ML-r²SCAN gives MnPd3 [P63/mmc] a formation energy of -0.33 eV per atom.

ML-r2SCAN+rVV10 gives melt-quenched amorphous P₁₁Se₈₅Te₄ (remark: a learned potential made the glass) a density ρ of 4.10 g/cm3.

ML-HSE06 + SOC gives the AlSb₀.₁₂₅P₀.₈₇₅/Si₀.₆₈₇₅Ge₀.₂₁₈₇₅Sn₀.₀₉₃₇₅ interface, strained to GaAs (110) (remark: this method failed a lab check) a CBO (Si₀.₆₈₇₅Ge₀.₂₁₈₇₅Sn₀.₀₉₃₇₅ relative to AlP₀.₈₇₅Sb₀.₁₂₅) of 0.03 eV.

an ML model of the study of a defect (r2SCAN, against HSE06's band edges) predicts that substitutional Mg on the Al site in Al₃As₄In [P-43m] (remark: further charges may be stable) has a defect formation enthalpy at mid-gap EF under the growth conditions most favourable to the defect of 0.15 eV.

ML-HSE06 + SOC gives the In₀.₈₇₅Ga₀.₁₂₅As₀.₁₂₅P₀.₈₇₅/GaSb₀.₄₃₇₅As₀.₅₆₂₅ interface, strained to InP (001) (remark: this method failed a lab check) a VBO (In₀.₈₇₅Ga₀.₁₂₅As₀.₁₂₅P₀.₈₇₅ relative to GaAs₀.₅₆₂₅Sb₀.₄₃₇₅) of -0.70 eV.

ML-r²SCAN gives a neutral Cu vacancy in CuHfSi [Pnma] (copper chemical potential at its upper limit) a defect formation energy of 1.32 eV.

ML-r²SCAN gives CoCrFe₄(116) [P4/mmm] a specific surface energy of 2.69 J m-2.

ML-r²SCAN gives Cs₇CuNa₃Sb₇Se₁₆ [P2₁/c] (300 K) a lattice thermal conductivity κl in the absence of isotopic disorder of 0.281 W/m-K.

ML-r2SCAN+rVV10 predicts that monolayer GeSe on ZrSiSe has a work of separation without relaxation of 0.35 J m-2.

ML-r2SCAN+rVV10, from the Fermi surface predicts that Ba3Al2Zn2Ga2 [P-6m2] has a mean intraband plasma frequency of 3.09 eV.

ML-r2SCAN+rVV10 predicts that IrRhSe₃ [R-3] (temperature: 300) has an isotopically pure average lattice thermal conductivity at room temperature (r2SCAN, BTE) of 15.0 W/m-K.

ML-r²SCAN gives melt-quenched amorphous B₄₃Zr₅₇ (remark: a learned potential made the glass) a density ρ of 6.02 g/cm3.